Properties predicted by machine learning (not calculations).

- single-layer BiOCl on a HfSiS electrode: ML-r2SCAN+rVV10 energy per unit area to separate the interface into unrelaxed slabs 0.23 J m⁻²
- Na2LiGaI4 [P2/m]: ML-r2SCAN, without spin-orbit coupling, averaged at 300 K average hole effective mass 1.04 mₑ
- monoclinic Pt<sub>14</sub>IrNi<sub>4</sub>Co [No. 10], (100) facet: ML-RPBE DFT (RPBE) adsorption energy for N* 0.53 eV
- ScSb3Se6 [R-3m], interstitial Se, in the growth that favours it most: ML-r2SCAN+rVV10 with HSE06 band edges (remark: further charges may be stable) midgap formation energy 1.23 eV
- PbZr<sub>x</sub>Sn<sub>1−x</sub>O<sub>3</sub> (x = 0.75)/KNbO<sub>3</sub> heterojunction, coherently strained to (001)-oriented Y<sub>0.5</sub>Bi<sub>0.5</sub>ScO<sub>3</sub>: an ML model of a dielectric-dependent hybrid+SOC (remark: this method failed a lab check) conduction-band edge of the second layer above that of the first layer -1.10 eV
- Sr5Sn2O9 [P42/mnm]: ML-r2SCAN low-frequency dielectric constant 16.4
- film of HfIr<sub>3</sub> on AlGaN<sub>2</sub> (000-1): ML-r2SCAN with HSE06 band edges (remark: this method failed a lab check) electron Schottky barrier 2.23 eV
- monoclinic GaZr<sub>2</sub>Mg<sub>4</sub>Sr<sub>4</sub> [No. 3], (001) facet: an ML model of the study of adsorption in HSE06 (starting from r2SCAN's structures) ΔE_H* (HSE06) -0.67 eV
- AlBSb2O8 [P4/mcc]: ML-r2SCAN electronic part of the relative permittivity at the r²SCAN level 3.87
- BiBr<sub>3</sub> homobilayer: ML-r2SCAN+rVV10 (remark: this method failed a lab check) work of separation 0.179 J m⁻²
- α-Cr, dilute Sr solute: ML-r2SCAN solution energy E<sub>sol</sub> (elemental solute reference) 5.48 eV
- orthorhombic Bi<sub>2</sub>CaSe<sub>4</sub> [No. 60]: ML-r2SCANh high-frequency relative permittivity 10.1
- monoclinic Tl<sub>2</sub>Cs<sub>2</sub>Se<sub>3</sub> [No. 12], for T = 300 K: ML-r2SCAN+rVV10 κ<sub>lat</sub> without phonon-isotope scattering 0.46 W/(m·K)
- orthorhombic SnZnBaS<sub>4</sub> [No. 43], Y<sub>S</sub> defect: ML-HSE06 (remark: further charges may be stable) acceptor level (0/−) above E<sub>v</sub> 2.48 eV
- rhombohedral HgScB [No. 166]: ML-r2SCAN, quasi-harmonic to first order r2SCAN-calculated average linear thermal expansivity at T = 300 K 13.5 ×10⁻⁶ K⁻¹
- Ba3Ru2P4 [I4/mmm], (114) surface: ML-r2SCAN vacuum work function 2.86 eV
- tetragonal B<sub>2</sub>BiAs [No. 115]: ML-r2SCAN+rVV10 hole eff. mass 0.245 mₑ
- amorphous Si92Al4N4 oxide: ML-r2SCAN (remark: a learned potential made the glass) zero-frequency dielectric constant 3.94
- tetragonal AlLa<sub>2</sub>Se<sub>5</sub> [No. 123]: ML-r2SCAN+rVV10 formation energy -1.67 eV atom⁻¹
- Na3GaH6 [R3m]: ML-HSE06 high-frequency relative permittivity 2.95
- Pm-3m BaNbO3(100) on Pna21 CdP2(010): ML-r2SCAN+rVV10 (remark: this method failed a lab check) work of separation 0.94 J m⁻²
- monoclinic Ni<sub>10</sub>In<sub>2</sub>Ge<sub>5</sub>As<sub>3</sub> [No. 7], (010) facet: ML-r2SCAN vacuum work function 4.66 eV
- rhombohedral Al<sub>8</sub>Y<sub>3</sub>La [No. 160], Y and Al on each other's sites, charge: 0: ML-r2SCAN defect formation energy E<sub>form</sub> of a closely spaced antisite pair 2.26 eV
- hexagonal Fe<sub>7</sub>Ge<sub>4</sub> [No. 187]: ML-r2SCAN electron-phonon resistivity at 300 K 54 micro-ohm cm